Approximate values: calculated results with some random noise added.

The predicted binding energy (positive if they attract) (C_As(-1) + Li_i(+1) → C_As–Li_i(0)) for a pair made of a substitutional C impurity at the As site and interstitial Li in cubic AsGa, using approximate DFT-HSE06, is 0.72 eV.
Within the approximate DFT-r2SCAN approximation, the segregation energy (from the interior of Si) for P in place of Ge or Si at the interface of Si0.5Ge0.5 on Si(110) (0.6×10¹⁴ per cm²) (remark: the alloy is an ordered stand-in) takes the value 0.0 eV.
With exchange and correlation described by approximate HSE06 + SOC, the hole barrier from the first layer into the second for In0.0625Ga0.9375As0.5625Sb0.4375/Al0.4375Ga0.5625As0.25Sb0.75 on InP(001) is about -0.2 eV.
For vacancy-mediated Al diffusion on the W sublattice in bcc W, the activation energy of diffusion at the approximate DFT-r2SCAN level of theory is 4.94 eV.
For a system consisting of a Ga$_{0.0625}$Al$_{0.9375}$N/Ga$_{0.4375}$Al$_{0.5625}$N heterostructure on GaN(0001) (remark: this method failed a lab check: barrier for holes), the approximate HSE06 + SOC hole barrier from the first layer into the second is about -0.21 eV.
Note on a pair made of a substitutional La impurity at the Hf site and interstitial H in ordered Hf$_{0.5}$Zr$_{0.5}$O$_{2}$ (Pc, an ordered alloy): transition level below conduction band (0/-2) with approximate DFT-HSE06 is about 1.74 eV.
At the approximate DFT-HSE06 level, the binding energy (positive if they attract) (between neutral defects) for a pair made of a substitutional Zn impurity at the Sn site and a vacant O site in rutile O$_{2}$Sn is about 5.0 eV.
Modelling a film of tetragonal WO$_{3}$(001) on cubic SiGe(110) with approximate r²SCAN+rVV10, one finds that the work of separation is about 1.17 J/m².
Approximate r²SCAN+rVV10 with HSE06 band edges predicts the conduction offset (film less substrate) for hexagonal InN(0001)A on top of rhombohedral Bi$_{2}$Se$_{3}$(0001) to be -0.35 eV.
Our approximate DFT-HSE06 estimate of the binding energy (positive if they attract) (B_Si(-1) + F_i(+1) → B_Si–F_i(0)) for a pair made of a substitutional B impurity at the Si site and interstitial F in 4H-CSi (remark: B_Si–F_i can rearrange into a lower defect) is 1.67 eV.
The approximate DFT-r2SCAN value of the energy relative to the main interface site (in place of Sb, in the third atomic layer of GaSb) for Te in place of Sb at the interface of InAs on GaSb(001) (1.33×10¹⁴ per cm²) is about 0.1 eV.
